Estimated by a model fitted to DFT

When interstitial Pd atoms in charge state 0 in zinc-blende ZnSe is calculated with ML-estimated r2SCAN, the diffusion barrier is 0.47 eV. We ran ML-estimated r2SCAN on I migration by the interstitial mechanism in Ga2O3 in C2/m (β-phase, charge -1) and found that its migration barrier is 0.8 eV. We ran ML-predicted r2SCAN on migration of interstitial Ru in InP in F-43m (zinc-blende, charge 0) and found that its migration enthalpy is 0.97 eV. When the -2 state of Si(Ge) diffusing via V(Ge) in Ge in Fd-3m (diamond-cubic) is calculated with ML-HSE06, the activation energy for migration is 1.25 eV. When Co in interstitial configuration [+2] in HfSiO4 in I41/amd (zircon-type) is calculated with surrogate r2SCAN, the diffusion barrier is 0.62 eV. When Zr_i carrying total charge 0 in Sc2O3 (bixbyite) is calculated with ML-estimated r2SCAN, the migration energy is 1.93 eV. When S(i), q = -2 in quartz-type GeO2 is calculated with surrogate HSE06, the long-range migration barrier is 0.51 eV. We ran ML-r2SCAN on diffusing Nb interstitials in charge state +2 in Si in Fd-3m (diamond-cubic) and found that its migration enthalpy is 2.15 eV. When the Ti interstitial [+2] in BAs (zinc-blende) is calculated with estimated HSE06, the migration enthalpy is 2.56 eV. We ran ML-estimated r2SCAN on N in interstitial configuration with charge +1 in HfO2 in P21/c (monoclinic) and found that its hopping barrier for long-range diffusion is 2.17 eV. When the -2 state of O(C) diffusing via V(C) in diamond is calculated with ML-predicted HSE06, the rate-limiting migration barrier is 6.19 eV. We ran surrogate r2SCAN on S migration by the vacancy mechanism in BeO in P63mc (wurtzite, on O's site, paired with a vacancy of O, charge +2) and found that its migration energy is 2.78 eV.